Machine-learning estimates, not calculations

ML-r2SCAN+rVV10 run on Chevrel-phase Mo3Te4(01-12)/cubic PdCu3(110) interface finished: work of interfacial separation = 1.5 J/m^2
ML-r2SCAN+rVV10 run on I4/mmm K2MgH4(001) on C2221 BaNb2O6(001) finished: work of interfacial separation = 1.1 J/m^2
ML-r2SCAN+rVV10 run on hexagonal Hf5Si3(0001)/hexagonal ZnS(0001)B interface (remark: this method failed a lab check: work of separation) finished: work of interfacial separation = 2.5 J/m^2
ML-r2SCAN+rVV10 run on Cmcm VB(001) on R-3m TlBiS2(0001) (remark: this method failed a lab check: work of separation) finished: work of interfacial separation = 0.8 J/m^2
ML-r2SCAN+rVV10 run on CsCl-type ThTe(110)/tetragonal CuAlSe2(110) interface (remark: this method failed a lab check: work of separation) finished: work of interfacial separation = 1.3 J/m^2
ML-r2SCAN+rVV10 run on AlB2-type YSi2(10-11)/tetragonal TiH2(101) interface finished: work of interfacial separation = 1.7 J/m^2
ML-r2SCAN+rVV10 run on tetragonal Ta2B(001)/ilmenite-type CaSnO3(01-12) interface (remark: this method failed a lab check: work of separation) finished: work of interfacial separation = 2.8 J/m^2
ML-r2SCAN+rVV10 run on orthorhombic Ca2SnO4(101)/rhombohedral AgScO2(01-12) interface finished: work of interfacial separation = 1.3 J/m^2
ML-r2SCAN+rVV10 run on Pt(111) on Sn-ended Zr2SnC(0001) (211 MAX structure) (remark: this method has passed no lab check, and failed one on pairs that react) finished: work of separation (WoS) = 3.7 J/m^2
ML-r2SCAN+rVV10 run on Pm-3n Nb3Pt(100) on P21/c La2SiO5(100) (remark: this method failed a lab check: work of separation) finished: work of interfacial separation = 2 J/m^2
ML-r2SCAN+rVV10 run on Immm Rb2PtS2(001) on C2/c YNbO4(010) finished: work of interfacial separation = 0.4 J/m^2
ML-r2SCAN+rVV10 run on tetragonal FeNi(101)/tetragonal CrO2(110) interface finished: work of interfacial separation = 1.9 J/m^2
ML-r2SCAN+rVV10 run on orthorhombic CaAg(001)/L12 NbRh3(111) interface finished: work of interfacial separation = 2.7 J/m^2
ML-r2SCAN+rVV10 run on P4132 Mo3Al2C(100) on Im-3m Cr(100) finished: work of interfacial separation = 4.9 J/m^2
ML-r2SCAN+rVV10 run on cubic RhSi(111)/rhombohedral CrGeTe3(0001) interface (remark: this method failed a lab check: work of separation) finished: work of interfacial separation = 1.6 J/m^2
ML-r2SCAN+rVV10 run on cubic Ti2C(111)/cubic SrMg(111) interface finished: work of interfacial separation = 2.4 J/m^2
ML-r2SCAN+rVV10 run on hcp Lu(10-11)/orthorhombic Y4C5(100) interface finished: work of interfacial separation = 2.4 J/m^2
ML-r2SCAN+rVV10 run on P6/mmm YSi2(10-11) on P21/c MoO2(010) finished: work of interfacial separation = 1.5 J/m^2
ML-r2SCAN+rVV10 run on cubic Ba3SnO(110)/hcp Lu(0001) interface finished: work of interfacial separation = 1.1 J/m^2
ML-r2SCAN+rVV10 run on I4/mcm Cr5B3(001) on Fd-3m LuIr2(100) finished: work of interfacial separation = 5.2 J/m^2
ML-r2SCAN+rVV10 run on CsCl-type PrCd(111)/cubic Ca3SnO(110) interface (remark: this method failed a lab check: work of separation) finished: work of interfacial separation = 1.4 J/m^2
ML-r2SCAN+rVV10 run on monoclinic Ni3Sn4(100)/tetragonal SnO(001) interface (remark: this method failed a lab check: work of separation) finished: work of interfacial separation = 1.2 J/m^2
ML-r2SCAN+rVV10 run on monoclinic Pd5B2(100)/hexagonal CuAlO2(11-20) interface (remark: this method failed a lab check: work of separation) finished: work of interfacial separation = 1.6 J/m^2
ML-r2SCAN+rVV10 run on tetragonal BaO2(001)/orthorhombic CoAsS(100) interface finished: work of interfacial separation = 1.2 J/m^2